Estimates, from a fitted model

Columns: ML-estimated energy gap [eV]; ML-estimated static dielectric constant; ML-estimated volume per atom [Å³]
Ga0.95Sb1.05Te0.3: 0.57, 19.6, 29.0
Cu0.96InTe1.9Se0.1: 0.97, 12.7, 29.4
Ag3Dy2RbSe5: 1.73, 14.1, 25.6
Zn0.6Be0.4Se: 3.61, 8.7, 20.2
PbCdGeSe4: 1.65, 28.6, 26.9
BiAgGeS4: 1.57, 28.5, 22.9
Cd4GeS6Co0.0046Pd0.0004: 2.50, 10.2, 23.4
Cs2GeBr3.2Cl2.8: 2.77, 6.5, 32.3
NaNb0.94Ta0.06O3: 3.43, 51, 12.06
InKCs2Cl6: 4.83, 6.8, 31.9
Mg12Ge17B8O58: 5.60, 8.5, 10.55
Mg0.3Ni0.7O: 3.89, 10.2, 9.19
CsZn0.75Pb1.25Br5: 3.57, 12.5, 35.0
Cu2ZnSr2Te2O2 [I4/mmm]: 1.98, 17.4, 18.86
Sr2PN3: 3.39, 15.0, 14.48
AuAg2CoC4O6: 2.69, 6.5, 15.02
O0.95Ge0.05: 3.18, 4.60, 14.73
Na0.95Zr0.05CrS2: 1.55, 11.6, 17.81
Ba4V3PWO17: 2.88, 11.1, 15.28
Li5SiP2.76B0.24: 2.16, 12.2, 15.88
Ta2O13Se4 [Pc]: 4.37, 19.5, 14.68
AlGa0.2In0.8N2: 3.02, 10.4, 12.36
In3K3Ge7Se20: 2.20, 11.1, 28.0
CrAl0.2Fe0.8Bi2O6: 2.17, 49.9, 12.40